ML estimates for possibly hypothetical materials (not calculations):

Calculations on Mn₂SBr₂ (P3̄m1, #164) with ML-r²SCAN+rVV10 yield an elastic tensor component C12 of 30 GPa.

Calculations on Pb₃SCl₃Br (P2₁/m, #11) with ML-r²SCAN+rVV10 yield an elastic tensor component C12 of 24 GPa.

Calculations on Si₂CrTi (P4̄m2, #115) with ML-DFT (r2SCAN) yield an elastic tensor component C12 of 83 GPa.

Calculations on KBF₄ (Cmcm, #63) with ML-DFT (r2SCAN) yield an elastic tensor component C12 of 13 GPa.